Learned estimates of DFT results for possibly hypothetical materials.

Cs4Na6TeP2Se9 [Pnma]
functional: ML-r²SCAN+rVV10
shear modulus of elasticity: 9.2 GPa

Pt (001) coating on LaInO$_3$ (100)
functional: ML-r²SCAN+rVV10 with HSE06 band edges
E$_c$ − E$_F$ at the interface: 2.04 eV

arsenopyrite-type FeSbS, substitutional I on the S site (I$_\text{S}$), under the most favorable growth conditions for the defect
functional: ML-r²SCAN with HSE06 band edges
remark: further charges may be stable
formation energy for E$_F$ in the middle of the band gap: 2.38 eV

YAu2ZnAl2 [P-3m1], (01-13) surface
functional: ML-r2SCAN
E$_{surf}$: 1.18 J/m2

HfTaInC [P-3m1]
functional: ML-r2SCAN
ω$_p$: 3.40 eV

Rb$_{16}$Pb$_7$CrF$_{32}$(001) [P4/mmm]
functional: ML-r2SCAN
E$_{surf}$: 0.19 J/m2

NbTeMoOF13 [Cm]
functional: ML-r²SCAN+rVV10
effective mass of electrons: 21.0 m_e

NiSi$_2$ (111) (Fm$\bar{3}$m)/BaCu$_2$O$_2$ (100) (I4$_1$/amd) Schottky contact
functional: ML-r²SCAN+rVV10 with HSE06 band edges
remark: this method failed a lab check
E$_c$ − E$_F$ at the interface: 0.93 eV